## SrTaO2N(010) slab (space group #26)
ML-r2SCAN meta-GGA results
ionisation energy: 4.95 eV

## monoclinic zirconium triselenide (101) on hexagonal tungsten disulfide (0001)
ML-r²SCAN+rVV10 results
remark: this method failed a lab check
work of separation per unit area: 0.27 J/m2

## Ni2Ir3Zn4Sn(11-20) slab (space group #160)
an ML model of the study of adsorption in HSE06+D4 (starting from r²SCAN's structures) results
O adsorption energy (HSE06+D4): 0.31 eV

## B1 erbium arsenide (100) on monoclinic zirconium trisulfide (001)
ML-r²SCAN+rVV10 results
remark: this method failed a lab check
work of separation per unit area: 0.48 J/m2

## glassy 48.3Al2O3·24.1B2O3·27.6HfO2
ML-r2SCAN meta-GGA results
remark: a learned potential made the glass
DC dielectric constant: 8.7

## SrMgAg2Sb2 (space group I-4)
ML-r²SCAN and r²SCAN+rVV10 results
high-frequency dielectric constant ε∞: 15.9

## F-43m BeSe(110) on Pnma Sr3GeO(100)
ML-r²SCAN+rVV10 results
remark: this method failed a lab check
work of separation per unit area: 0.62 J/m2

## Zr3Nb7B20 (space group #47)
ML-r2SCAN meta-GGA results
B0: 276 GPa